AlCdLa3S7 (P63) by ML-r²SCAN+SOC => k-linear spin-splitting coefficient of the valence band 0.1838 eV Å
HgBe2O3 (Cc) by ML-HSE => predicted smallest same-k valence-to-conduction gap with SOC 2.52 eV